# Learned estimates of DFT results (not calculations)

At the ML-r²SCAN+rVV10 shifted to the HSE06 gap level, Pb15Sn2Ba3Se12S8 (No. 65) shows a long-wavelength index of refraction of 3.5.
At the ML-r²SCAN+rVV10 shifted to the HSE06 gap level, CuKCsAs (No. 11) shows a long-wavelength index of refraction of 2.5.